{"formula": "cubic Ga3Pt", "sg": "Pm-3m, cubic", "xc": "ML-DFT (r2SCAN)", "mean linear CTE at 300 K [ppm/°C]": 17.8}
{"formula": "rhombohedral FeCd4Se5", "sg": "R3m, rhombohedral", "xc": "ML-r2SCAN, quasi-harmonic to first order", "r²SCAN orientation-averaged coefficient of linear thermal expansion at 300 K [ppm/°C]": 5.0}
{"formula": "orthorhombic FeGa3ScSi16", "sg": "Pnma, orthorhombic", "xc": "ML-r2SCAN, quasi-harmonic to first order", "r²SCAN orientation-averaged coefficient of linear thermal expansion at 300 K [ppm/°C]": 6.5}
{"formula": "YMg2Pd", "sg": "Cmcm", "xc": "ML-r2SCAN, quasi-harmonic to first order", "r²SCAN orientation-averaged coefficient of linear thermal expansion at 300 K [ppm/°C]": 14.2}
{"formula": "orthorhombic BiAlSc2Zr", "sg": "Imm2, orthorhombic", "xc": "ML-r2SCAN, quasi-harmonic to first order", "r²SCAN orientation-averaged coefficient of linear thermal expansion at 300 K [ppm/°C]": 10.2}
{"formula": "triclinic Al2ZnO4", "sg": "P-1, triclinic", "xc": "ML-DFT (r2SCAN)", "mean linear CTE at 300 K [ppm/°C]": 5.4}
{"formula": "FeIr5Ga6", "sg": "Immm", "xc": "ML-r2SCAN, quasi-harmonic to first order", "r²SCAN orientation-averaged coefficient of linear thermal expansion at 300 K [ppm/°C]": 9.8}
{"formula": "tetragonal Cu3Co2Th", "sg": "P4/m, tetragonal", "xc": "ML-r2SCAN, quasi-harmonic to first order", "r²SCAN orientation-averaged coefficient of linear thermal expansion at 300 K [ppm/°C]": 12.8}